Estimates for ideal, clean interfaces

Calculations on Zr5Al3C (10-10) [P63/mcm] with a Ta2C (0001) [P-3m1] overlayer with ML-r2SCAN+rVV10 yield a work of separation of 4.35 J/m².
Calculations on P-6m2 WC(10-11) on P42/mnm SnO2(100) with ML-r2SCAN+rVV10 (remark: this method failed a lab check: work of separation) yield a work of separation of 3.36 J/m².
Calculations on Ti3AlC (100) [Pm-3m] with an YPd3 (111) [Pm-3m] overlayer with ML-r2SCAN+rVV10 yield a work of separation of 3.08 J/m².
Calculations on Pd (110) [Fm-3m] with a Ru2Si (010) [Pnma] overlayer with ML-r2SCAN+rVV10 yield a work of separation of 3.85 J/m².
With ML-r2SCAN+rVV10, we obtain for PbCl2 (100) [Pnma] with a NbB (111) [Cmcm] overlayer (remark: this method failed a lab check: work of separation) a work of separation of 1.21 J/m².
With ML-r2SCAN+rVV10, we obtain for P4/mmm FePt(101) on Fm-3m RbF(100) (remark: this method failed a lab check: work of separation) a work of separation of 0.39 J/m².
With ML-r2SCAN+rVV10, we obtain for YGe (111) [Cmcm] with a Ti (0001) [P63/mmc] overlayer a work of separation of 2.87 J/m².
With ML-r2SCAN+rVV10, we obtain for Cd (0001) [P63/mmc] with a Ru5Si3 (100) [Pbam] overlayer a work of separation of 2.38 J/m².
Calculations on Pm-3m Na3OCl(110) on P42/nmc HfO2(100) with ML-r2SCAN+rVV10 yield a work of separation of 1.64 J/m².
With ML-r2SCAN+rVV10, we obtain for RbHoO2 (10-14) [R-3m] with a Ti4O5 (101) [I4/m] overlayer (remark: this method failed a lab check: work of separation) a work of separation of 2.23 J/m².
With ML-r2SCAN+rVV10, we obtain for VNi3 (001) [I4/mmm] with a Nb4N5 (001) [I4/m] overlayer a work of separation of 3.36 J/m².
With ML-r2SCAN+rVV10, we obtain for Fm-3m InTe(111) on Fm-3m Ag(111) a work of separation of 1.3 J/m².
Calculations on HfC (100) [Fm-3m] with an YSb (100) [Fm-3m] overlayer with ML-r2SCAN+rVV10 yield a work of separation of 1.02 J/m².
Calculations on CrB (111) [Cmcm] with a NiB (010) [Cmcm] overlayer with ML-r2SCAN+rVV10 yield a work of separation of 3.08 J/m².
With ML-r2SCAN+rVV10, we obtain for TaS2 (0001) [P63/mmc] with a NbIr (100) [P4/mmm] overlayer a work of separation of 2.99 J/m².
With ML-r2SCAN+rVV10, we obtain for Ru2B3 (10-10) [P63/mmc] with an ErSb (100) [Fm-3m] overlayer a work of separation of 2.32 J/m².